These calculated values have been blurred a little, so none is exact

According to approximate DFT-r2SCAN, sodium interstitial migration in polar orthorhombic HfO2 [#29] (q=+1) (remark: 2 of the search's elastic bands or relaxations gave no result, which could hide a lower path) has a migration barrier (along [0 0 1]) of 2.15 eV.
At the approximate DFT-HSE06 level, As on Si's site next to O on C's site in 4H-SiC [P63mc] shows a binding energy (positive if they attract) (between neutral defects) of 2.59 eV.
According to approximate DFT-HSE06, Sn on Ga's site next to interstitial O in beta-Ga2O3 [C2/m] has a binding energy (positive if they attract) (Fermi level at the conduction band's bottom) of 1.12 eV.
According to approximate DFT-r2SCAN, V_Si-mediated C_Si diffusion in diamond-cubic Si [#227] (q=0, unpaired electrons: 2) (remark: If the spin changes on the way, to 0 unpaired electrons, the barrier in r2SCAN could be as low as 2.46 eV; If the spin changes on the way, to 0 unpaired electrons, the barrier in HSE06 could be as low as 2.37 eV) has a migration barrier (in all three dimensions) of 2.6 eV.
According to approximate DFT-HSE06, the beryllium-sulfur pair (Be_Al–S_N) in wurtzite AlN [#186] has a transition level above valence band (+1/0) of 0.78 eV.
According to approximate DFT-HSE06, Ge on Ga's site next to Li on Ga's site in wurtzite GaN [P63mc] has a transition level above valence band (0/-1) of 0.51 eV.
At the approximate DFT-HSE06 level, Si on Hf's site next to interstitial H in HfSiO4 [I41/amd] (remark: some electrons of Si_Hf–H_i(-3) may be the host's own) shows a transition level above valence band (-1/-3) of 6.69 eV.
At the approximate DFT-HSE06 level, F on O's site next to N on O's site in bixbyite In2O3 [Ia-3] shows a transition level above valence band (+1/0) of 1.27 eV.
According to approximate DFT-HSE06, the aluminum-tungsten pair (Al_Hf–W_Hf) in monoclinic ordered Hf0.5Zr0.5O2 [#7] (an ordered alloy) has a transition level above valence band (-1/-2) of 5.1 eV.
According to approximate DFT-HSE06, F on O's site next to N on O's site in rhombohedral LaAlO3 [R-3c] has a binding energy (positive if they attract) (F_O(+1) + N_O(+4) → F_O–N_O(+5)) of 0.25 eV.
At the approximate DFT-HSE06 level, the carbon-fluorine pair (C_O–F_i) in alpha-quartz SiO2 [#154] (remark: C_O–F_i(+3) can rearrange into a lower defect; C_O–F_i(+3) may not be converged; C_O–F_i can rearrange into a lower defect; the host may rearrange around C_O–F_i(+3)) shows a transition level above valence band (+3/+1) of 1 eV.
At the approximate DFT-HSE06 level, S on O's site next to a vacancy of Zn in wurtzite ZnO [P63mc] (remark: S_O–v_Zn can rearrange into a lower defect) shows a binding energy (positive if they attract) (between neutral defects) of 2.71 eV.